Formula; Space group; System; Functional; Frequency below which heat is carried (90%) [cm-1]
CsYVCl6; P312; at 300 K; ML-r2SCAN+U+rVV10; 96